Approximate values from a learned model for real and hypothetical materials (not first-principles results)

Compound; Symmetry; System; Functional; Remark; Result
triclinic Ba₂Zn₅SiSb₅N; P1̄, No. 2; Cu_Zn; ML-r2SCAN with HSE06 band edges; further charges may be stable; trap level E_t − E_v (−/0) 0.00 eV
orthorhombic Ca₄NiGe₃; Pmm2, No. 25; -; ML-HSE06; -; predicted band-gap energy 0.00 eV
TlNbO3; Immm; -; ML-r2SCAN; -; enthalpy of formation -2.28 eV/atom
triclinic C₁₄H₁₃CuB₃OS; P1̄, No. 2; -; ML-r2SCAN+rVV10; -; effective mass of electrons 6.5 mₑ
Au2TiO5; Cc; -; ML-r2SCAN; without LO-TO splitting; highest phonon wavenumber at q = 0 (without LO–TO splitting) 784 cm-1
orthorhombic V₂NiPt₃; Pmm2, No. 25; -; ML-r2SCAN; -; shear modulus 113 GPa
tetragonal Ca₂Au₂Sn; P4/mbm, No. 127; -; ML-r2SCAN; -; predicted band-gap energy 0.00 eV
Ba2NiSn6; P-3m1; (10-11) surface; ML-r2SCAN; -; surface energy per unit area 0.45 J/m^2